Estimated by a model fitted to DFT

A copper substitutional on titanium paired with a germanium substitutional on strontium in tetragonal TiSrO3 in I4/mcm was studied in surrogate HSE06, where its binding energy of the complex for (Cu_Ti–Ge_Sr)^{••} formed from Cu_Ti^{×} + Ge_Sr^{••} (positive means attraction) equals 0.47 eV.

A boron substitutional on aluminum paired with a strontium substitutional on aluminum in wurtzite AlN in P63mc was studied in ML-predicted HSE06, where its binding energy of the complex for neutral pair from neutral constituents (positive means attraction) equals 1.07 eV.

C on Hf's site next to interstitial F in HfZrO4 in Pc (an ordered alloy) was studied in ML-HSE06, where its binding energy of the complex for neutral pair from neutral constituents (positive means attraction) equals 1.12 eV.

Within ML-estimated HSE06, an indium substitutional on aluminum paired with a rhenium substitutional on lanthanum in rhombohedral perovskite AlLaO3 is found to have a binding energy of the complex for neutral pair from neutral constituents (positive means attraction) of 0.24 eV.